{"formula": "BaAsIn2", "sg": "Cmcm", "xc": "ML-r²SCAN", "interconnect figure of merit ρλ [×10⁻¹⁶ Ω m²]": 32.0}